ML estimates (not first-principles results).

| crystal | symmetry | method | result |
|---|---|---|---|
| Sc2Mn3Ir | P63/mmc | ML-r2SCAN | permittivity at 633 nm (ε2) 21.6 |
| TiNb12Al3 | Pmmm | ML-r2SCAN | states at the Fermi level 1.20 per eV per atom |